These calculated values have been blurred a little, so none is exact

Compound, Symmetry, System, Theory, Binding energy of the complex formed via Cl_O(+1) + Zr_Al(-1) → Cl_O–Zr_Al(0) [eV]
alpha-Al2O3, R-3c, Cl on the O sublattice in the first coordination shell of Zr on the Al sublattice, approximate HSE06, 0.8